Machine-learning estimates, not calculations

When Cu (110) grown on Cs2Se3 (110) is calculated with ML-estimated r2SCAN+rVV10 (remark: this method failed a lab check: work of separation), the work of separation per unit area is 1.06 J m⁻².
When Ta (100) grown on Cu (110) is calculated with ML-estimated r2SCAN+rVV10, the work of separation per unit area is 4 J m⁻².
We ran ML-estimated r2SCAN+rVV10 on MoSi2 (001) grown on LaRhO3 (001) (remark: this method failed a lab check: work of separation) and found that its work of separation per unit area is 3.6 J m⁻².
When HfH2 (101) grown on Y2C3 (110) is calculated with ML-estimated r2SCAN+rVV10, the work of separation per unit area is 1.72 J m⁻².
When P63/mmc La(0001) on Pm-3m TmAu(111) is calculated with ML-estimated r2SCAN+rVV10, the work of separation per unit area is 2.24 J m⁻².
When Pm-3m TaIr3(100) on Cmcm DyCl3(001) is calculated with ML-estimated r2SCAN+rVV10 (remark: this method failed a lab check: work of separation), the work of separation per unit area is 0.96 J m⁻².
When LiGa (100) grown on Ni3P (100) is calculated with ML-estimated r2SCAN+rVV10, the work of separation per unit area is 2.92 J m⁻².
We ran ML-estimated r2SCAN+rVV10 on Ti5Te4 (100) grown on RbLuO2 (10-14) (remark: this method failed a lab check: work of separation) and found that its work of separation per unit area is 0.27 J m⁻².
We ran ML-estimated r2SCAN+rVV10 on Cu3TaTe4 (100) grown on KZnF3 (110) and found that its work of separation per unit area is 0.43 J m⁻².
When MgB2 (10-11) grown on HgCdTe2 (100) [zincblende (110)] is calculated with ML-estimated r2SCAN+rVV10 (remark: this method failed a lab check: work of separation), the work of separation per unit area is 0.91 J m⁻².
When K (100) grown on NiBr2 (0001) is calculated with ML-estimated r2SCAN+rVV10 (remark: this method failed a lab check: work of separation), the work of separation per unit area is 0.4 J m⁻².
We ran ML-estimated r2SCAN+rVV10 on Ga2Te5 (100) grown on CaF2 (111) and found that its work of separation per unit area is 0.21 J m⁻².
We ran ML-estimated r2SCAN+rVV10 on PrMg2 (111) grown on SrMg2Bi2 (0001) (remark: this method failed a lab check: work of separation) and found that its work of separation per unit area is 1.3 J m⁻².
When Sc2C (01-11) grown on Lu2Si2O7 (110) is calculated with ML-estimated r2SCAN+rVV10 (remark: this method failed a lab check: work of separation), the work of separation per unit area is 1.32 J m⁻².
We ran ML-estimated r2SCAN+rVV10 on Mo2C (101) grown on Gd2BiO2 (101) and found that its work of separation per unit area is 2.42 J m⁻².
We ran ML-estimated r2SCAN+rVV10 on Ta2GaC (0001) grown on HfW2 (100) and found that its work of separation per unit area is 5.09 J m⁻².
When Ge (111) grown on SrMoO4 (101) is calculated with ML-estimated r2SCAN+rVV10, the work of separation per unit area is 0.56 J m⁻².
We ran ML-estimated r2SCAN+rVV10 on Ru(0001) on BN(0001) (layered boron nitride structure) (remark: this method failed its lab check) and found that its interface separation energy is 0.55 J m⁻².
We ran ML-estimated r2SCAN+rVV10 on Fe (110) grown on trigonal SiO2 (10-10) (remark: this method failed a lab check: work of separation) and found that its work of separation per unit area is 2.68 J m⁻².
When NiSi2 (110) grown on Pt3Ge (112) is calculated with ML-estimated r2SCAN+rVV10, the work of separation per unit area is 3.44 J m⁻².
When Im-3m Li(110) on I4/mmm Ba2ZrS4(110) is calculated with ML-estimated r2SCAN+rVV10 (remark: this method failed a lab check: work of separation), the work of separation per unit area is 1.07 J m⁻².
When TaB2 (10-12) grown on Ca4Al6O13 (100) is calculated with ML-estimated r2SCAN+rVV10 (remark: this method failed a lab check: work of separation), the work of separation per unit area is 1.8 J m⁻².
We ran ML-estimated r2SCAN+rVV10 on F-43m GaP(110) on R-3m TlBiTe2(10-14) and found that its work of separation per unit area is 0.55 J m⁻².
When Fm-3m Ni(100) on Pbcn Mo2C(111) is calculated with ML-estimated r2SCAN+rVV10, the work of separation per unit area is 4.31 J m⁻².